B1 potassium fluoride (100)/rhombohedral indium monoselenide (0001) heterointerface by ML-r2SCAN+rVV10 with HSE06 band edges => valence band offset of KF with respect to InSe -2.27 eV
trigonal S2 Se1 Sr3 (P3̄m1) by ML-r2SCAN+rVV10 => average lattice thermal conductivity κ_L at 300 K without isotope scattering (Boltzmann transport equation, r2SCAN) 8.3 W/(m K)
monoclinic As14 Ba3 (P2₁/c), F atom occupying an As lattice site, in the growth that favours it most by ML-r2SCAN+rVV10 with HSE06 band edges (remark: further charges may be stable) => E_form (E_F at midgap) 1.60 eV
orthorhombic Ga2 Hf1 Mg1 N4 (Pmn2₁), neutral missing N atom, N-rich by ML-DFT (r2SCAN) => defect formation energy 4.08 eV
monoclinic La1 Sb1 Se4 (P2₁/m), Na atom occupying a La lattice site, in the growth that favours it most by ML-r2SCAN with HSE06 band edges (remark: further charges may be stable) => E_form (E_F at midgap) 0.60 eV
orthorhombic Au2 K1 Sn1 (101) (Pnma) by ML-DFT (r2SCAN) => surface formation energy 0.39 J/m2
rhodium (111) on top of V-ended trivanadium silicide (111) by ML-r2SCAN+rVV10 (remark: this method failed a lab check) => work of separation W_sep 5.22 J/m2
monoclinic Hf2 Li12 N18 Pt3 Zr7 (111̄) (C2/m) by ML-DFT (r2SCAN) => surface formation energy 1.13 J/m2
tetragonal Cu2 Ir1 Zn1 (100) (I4̄m2) by ML-DFT (r2SCAN) => workfunction 4.69 eV
monoclinic O1 Sc2 V6 (C2/m) by ML-DFT-PBEsol => predicted band-gap energy 0.00 eV
cubic Ge1 In1 Ni1 (F4̄3m) by ML-DFT (r2SCAN) => Drude plasma frequency 7.05 eV
monoclinic C6 Cs2 N6 O4 Ti1 (100) (P2₁/c), from the bulk band edges by ML-DFT (r2SCAN) => VBM depth below vacuum 6.61 eV